Rough figures, taken from calculations and perturbed at random.

If approximate r2SCAN meta-GGA is used for Ga-vacancy-assisted migration of Ga-site Y in β-gallium oxide (triply negative) (remark: r2SCAN's barrier changed by +0.34 eV from the smaller supercell to the larger, so it may not be converged in the cell's size; In r2SCAN a form with the empty site further from the guest, or the host further rearranged, lies up to 0.2 eV below the lowest compact form), the resulting migration barrier ΔE_m in all three dimensions (upper limit) is about 2.60 eV.
We consider a Σ7(123) grain boundary in Rh with H at interstitial site 1, S at interstitial site 3, substitutional H at the loose site and substitutional P at the tight site, for which the approximate r2SCAN (Ansatz, on a learned potential's structure, coarse mesh) ΔE_seg per defect is -0.96 eV.
For a Cl-on-Se substitution neighboring a Cl-on-Se substitution (ClSe–ClSe) in zinc-blende ZnSe (F-43m, No. 216), the relative energy of the most stable configuration found at 5.67 Å separation (q = +2, closest pair set to zero) at the approximate r2SCAN meta-GGA level of theory is -0.1 eV.
The impurity energy difference (In0.5Al0.5As bulk minus InP bulk) for Ge substituting for Al or In at the In0.5Al0.5As/InP(001) interface (at a coverage of 1.43 × 10¹⁴ atoms cm⁻²), according to approximate r2SCAN meta-GGA, is -0.15 eV.
The approximate HSE06 (Ansatz, unrelaxed, k points: 2) number for the electron SBH shift of phosphorus replacing silicon at site 1 (surrounded by 1 Co and 3 Si) in atomic plane 1 of sample 2 of an amorphous Co0.50Si0.50 contact on silicon is -0.3 eV.
Modelling S for Ge in the film (site 15, with 5 Ti and 1 Ge as neighbours) at a contact of amorphous Ti0.50(Si,Ge)0.50 on Si0.5Ge0.5, wide sample 7 with approximate r2SCAN (VASP, relaxed), one finds that the electron SBH shift is -0.13 eV.
For a Hf-on-Al substitution neighboring a Mg-on-Al substitution (HfAl–MgAl) in alpha-alumina, the binding energy for neutral pair from neutral constituents (positive means attraction) expected from approximate HSE06 hybrid DFT is 6.67 eV.
For the valence band offset ΔE_v (positive if lower in PbTiO3) for cubic CdTe(110)/tetragonal PbTiO3(100), the approximate r2SCAN+rVV10 with HSE06 band edges value is about 1.43 eV.
The predicted three-dimensional migration energy for Mn migration by the interstitial mechanism in InP (F-43m, zinc-blende, charge +2, unpaired electrons: 5), using approximate r2SCAN meta-GGA, is 1.28 eV.
In the approximate r2SCAN+rVV10 with HSE06 band edges description of orthorhombic BaTiO3(100)/hexagonal CuAlO2(10-10), the conduction band offset ΔE_c (positive if lower in CuAlO2) is about -2.68 eV.
Approximate HSE06 hybrid DFT (4+/2+) defect level above the top of the valence band for N on O's site next to interstitial H in HfO2 (Pca21): 1.0 eV.
The approximate r2SCAN+rVV10 with HSE06 band edges data give the conduction band offset ΔE_c (positive if lower in ZrSSe) for the 2D heterostructure MoO3/ZrSSe (remark: unreliable, as it has next to no gap) as about -0.6 eV.
System: Te-vacancy-assisted migration of Te-site Se in zinc-blende ZnTe (doubly positive); functional: approximate HSE06 hybrid DFT; energy at the top of the highest solute-atom jump: about 1.18 eV.
The entry for substitutional Si on the Al, Ga or In site at the In0.5Al0.5As/In0.5Ga0.5As(001) heterointerface (at a coverage of 1.44 × 10¹⁴ atoms cm⁻²) records the approximate r2SCAN meta-GGA energy difference ΔE when replacing Ga in the fourth In0.5Ga0.5As atomic layer, measured from the main interface site as 0.2 eV.
